## Ge0.77B0.23 glass
ML-DFT-r2SCAN results
remark: a learned potential made the glass; the modulus is about 15% above a fully relaxed glass's
elastic modulus (E): 93 GPa

## amorphous Ta68Li27Si5 oxide
ML-r2SCAN+rVV10 results
remark: a learned potential made the glass
elastic modulus (E): 88 GPa

## Si-H-C glass (18 at.% H and 16 at.% C, balance Si, ρ = 2.160 g/cm³)
ML-r2SCAN+rVV10 results
remark: a learned potential made the glass
elastic modulus (E): 103 GPa

## amorphous Ga37P31W20Al12 oxide
ML-r2SCAN+rVV10 results
remark: a learned potential made the glass
elastic modulus (E): 51.2 GPa

## B0.75Al0.19Zn0.06O1.47 glass
ML-r2SCAN+rVV10 results
remark: a learned potential made the glass
elastic modulus (E): 44.5 GPa

## Si0.53B0.31K0.16O1.605 glass
ML-r2SCAN+rVV10 results
remark: a learned potential made the glass
elastic modulus (E): 37.2 GPa

## amorphous B59N30Si7O4 at 2.915 g/cm³
ML-r2SCAN+rVV10 results
remark: a learned potential made the glass
elastic modulus (E): 400 GPa

## amorphous As14Se54Te32
ML-r2SCAN+rVV10 results
remark: a learned potential made the glass
elastic modulus (E): 15.8 GPa

## In0.47Al0.21Se0.32 glass
ML-r2SCAN+rVV10 results
remark: a learned potential made the glass
elastic modulus (E): 44.0 GPa

## amorphous Hf63La28Si9 oxide
ML-r2SCAN+rVV10 results
remark: a learned potential made the glass
elastic modulus (E): 115 GPa

## Ge0.36Sb0.13Se0.51 glass
ML-r2SCAN+rVV10 results
remark: a learned potential made the glass
elastic modulus (E): 26.3 GPa

## Ge0.34Si0.11Te0.55 glass
ML-r2SCAN+rVV10 results
remark: a learned potential made the glass
elastic modulus (E): 25.1 GPa

## amorphous Mo79Al21
ML-DFT-r2SCAN results
remark: a learned potential made the glass; the modulus is about 15% above a fully relaxed glass's
elastic modulus (E): 173 GPa

## amorphous As55Ge17Te28
ML-r2SCAN+rVV10 results
remark: a learned potential made the glass
elastic modulus (E): 26.5 GPa

## Si–C–N glass (57 at.% Si, 25 at.% C and 18 at.% N, ρ = 2.191 g/cm³)
ML-r2SCAN+rVV10 results
remark: a learned potential made the glass
elastic modulus (E): 130 GPa

## Ta0.69Hf0.17Zr0.08La0.06O2.315 glass
ML-r2SCAN+rVV10 results
remark: a learned potential made the glass
elastic modulus (E): 100 GPa